## YMn9Zn2Pt5Rh3 (Amm2)
ML-PBEsol+SOC results
resistivity ρ at 300 K: 63 μΩ-cm

## BaSrGe4 (P2/m)
ML-DFT (r2SCAN) results
resistivity ρ at 300 K: 77 μΩ-cm

## Zr4CuAs (I422)
ML-DFT (r2SCAN) results
resistivity ρ at 300 K: 69 μΩ-cm

## K3In4Bi4 (C2/m)
ML-DFT-PBEsol results
resistivity ρ at 300 K: 154 μΩ-cm

## Au5AgTe2 (I4/mmm)
ML-DFT (r2SCAN) results
resistivity ρ at 300 K: 30 μΩ-cm

## OsIrAl3 (Cmcm)
ML-DFT (r2SCAN) results
resistivity ρ at 300 K: 15 μΩ-cm

## TiHg3 (Pm-3m)
ML-DFT (r2SCAN) results
resistivity ρ at 300 K: 54 μΩ-cm

## CaGa (Cmcm)
ML-PBEsol+SOC results
resistivity ρ at 300 K: 43 μΩ-cm